Estimates, from a fitted model

ML-estimated average volume per atom [Å³]
Sm2Se3O9: 14.89
NaAlW2O8: 11.99
Gd3Ge2BrO8 (Pnma): 14.77
CrCs3P6O12: 17.71
GaH2NaO7Ru2: 10.09
Co3V3C6N2O12: 14.03
Na2BSO4F3: 12.20
Cd5MnNaH3Cl8O2: 20.1